{"compound": "non-crystalline lanthanum silicon oxide (Si/(La+Si) = 0.45)", "method": "ML-r²SCAN", "remark": "a learned potential made the glass", "estimated gap with tail states [eV]": 4.49}
{"compound": "amorphous As92La8 oxide", "method": "ML-r²SCAN", "remark": "a learned potential made the glass", "estimated gap with tail states [eV]": 3.23}
{"compound": "amorphous Si4As12Ga5Te56S23", "method": "ML-r²SCAN+D3", "remark": "a learned potential made the glass", "estimated gap without tail states [eV]": 1.10}
{"compound": "amorphous Si74Sr26 oxide", "method": "ML-HSE06", "remark": "a learned potential made the glass", "estimated gap with tail states [eV]": 5.40}
{"compound": "amorphous Ge24As76", "method": "ML-r²SCAN+D3", "remark": "a learned potential made the glass", "estimated gap without tail states [eV]": 1.35}
{"compound": "amorphous Y55Al25Si20 oxide", "method": "ML-HSE06", "remark": "a learned potential made the glass", "estimated gap with tail states [eV]": 5.38}
{"compound": "non-crystalline Te-Se-Ge-Si (17 at.% Se, 9 at.% Ge and 9 at.% Si, balance Te)", "method": "ML-HSE06", "remark": "a learned potential made the glass", "estimated gap without tail states [eV]": 1.48}
{"compound": "non-crystalline As-Te-Sb (26 at.% Te and 19 at.% Sb, balance As)", "method": "ML-r²SCAN+D3", "remark": "a learned potential made the glass", "estimated gap without tail states [eV]": 1.04}
{"compound": "non-crystalline YSiAlON (27.1 at.% Y, 9.4 at.% Si, 2.8 at.% Al, 54.6 at.% O and 6.1 at.% N)", "method": "ML-r²SCAN", "remark": "a learned potential made the glass", "estimated gap with tail states [eV]": 3.68}
{"compound": "non-crystalline lanthanum aluminum silicon tantalum oxide (Al/(La+Al+Si+Ta) = 0.24, Si/(La+Al+Si+Ta) = 0.17, Ta/(La+Al+Si+Ta) = 0.1)", "method": "ML-HSE06", "remark": "a learned potential made the glass", "estimated gap with tail states [eV]": 5.42}
{"compound": "non-crystalline Se-As-Si-S (27 at.% As, 21 at.% Si and 8 at.% S, balance Se)", "method": "ML-r²SCAN+D3", "remark": "a learned potential made the glass", "estimated gap without tail states [eV]": 2.00}
{"compound": "amorphous Ge26As14S60", "method": "ML-r²SCAN+D3", "remark": "a learned potential made the glass", "estimated gap without tail states [eV]": 2.17}